Calculated results with some random noise added

According to approximate HSE06, the C_O-Ti_In pair in bixbyite In2O3 [Ia-3] has a +2/+1 charge-state transition energy above the VBM of 2.62 eV.

At the approximate HSE06 level, a N_P substitution next to a missing In atom in zinc-blende InP (remark: N_P–v_In(+3) can rearrange into a lower defect; the host may rearrange around N_P–v_In(+3); N_P–v_In(+1) can rearrange into a lower defect; the host may rearrange around N_P–v_In(+1); N_P–v_In can rearrange into a lower defect) shows a transition level for +3/+1 relative to the VBM of 0.08 eV.